| Compound | Functional | Remark | ΔE_form [eV atom⁻¹] |
|---|---|---|---|
| melt-quenched amorphous As31Sb10Ge8Se42Te9 | ML-r2SCAN+D3 | a learned potential made the glass | 0.0 |
| melt-quenched amorphous Al0.48Ge0.42Ti0.1O1.581N0.119 | ML-r2SCAN | a learned potential made the glass | -2.5 |
| melt-quenched amorphous Ge21As24S55 | ML-r2SCAN+D3 | a learned potential made the glass | -0.2 |
| melt-quenched amorphous 70.1SiO2-18.8Y2O3-11Al2O3 (mol%) | ML-r2SCAN | a learned potential made the glass | -3.2 |
| melt-quenched amorphous Si0.85Al0.15O1.353N0.382 | ML-r2SCAN | a learned potential made the glass | -2.4 |
| melt-quenched amorphous Si0.86La0.12Ti0.02O1.435N0.337 | ML-r2SCAN | a learned potential made the glass | -2.6 |
| melt-quenched amorphous Si0.77Y0.23O0.982N0.602 | ML-r2SCAN | a learned potential made the glass | -2.3 |
| melt-quenched amorphous Ge20As27S53 | ML-r2SCAN+D3 | a learned potential made the glass | -0.1 |
| melt-quenched amorphous Ga0.76Sc0.15Ti0.09O1.222N0.216 | ML-r2SCAN | a learned potential made the glass | -2.3 |
| non-crystalline Si₀.₈₂Y₀.₁₈OxNy (N/(N+O) = 0.2) | ML-r2SCAN | a learned potential made the glass | -2.6 |
| melt-quenched amorphous Si29Te52S19 | ML-r2SCAN+D3 | a learned potential made the glass | -0.2 |
| melt-quenched amorphous As40Si15Te45 | ML-r2SCAN+D3 | a learned potential made the glass | 0.1 |
| melt-quenched amorphous As45Ga14S41 | ML-r2SCAN+D3 | a learned potential made the glass | -0.2 |
| melt-quenched amorphous Si0.42Sc0.34Al0.13La0.11O1.022N0.459 | ML-r2SCAN | a learned potential made the glass | -2.7 |
| melt-quenched amorphous Si0.32Al0.26Sc0.23Y0.19O1.087N0.382 | ML-r2SCAN | a learned potential made the glass | -2.8 |
| melt-quenched amorphous Ge22Se78 | ML-r2SCAN+D3 | a learned potential made the glass | -0.1 |
| amorphous Si33As10Se42Te15 | ML-r2SCAN+D3 | a learned potential made the glass | -0.2 |
| melt-quenched amorphous Sb23Ge15Ga14Te40Se8 | ML-r2SCAN+D3 | a learned potential made the glass | -0.1 |
| melt-quenched amorphous As15Te30Se55 | ML-r2SCAN+D3 | a learned potential made the glass | 0.1 |
| melt-quenched amorphous Si9Sb9Te65Se17 | ML-r2SCAN+D3 | a learned potential made the glass | 0.0 |
| melt-quenched amorphous 36.2La2O3-58.2SiO2-5.7Al2O3 (mol%) | ML-r2SCAN | a learned potential made the glass | -3.4 |
| melt-quenched amorphous 42GeO2-38SrO-20MgO (mol%) | ML-r2SCAN | a learned potential made the glass | -2.7 |
| amorphous As oxynitride with 36% N | ML-r2SCAN | a learned potential made the glass | -1.2 |
| melt-quenched amorphous Ga0.69Ti0.31O1.026N0.419 | ML-r2SCAN | a learned potential made the glass | -2.0 |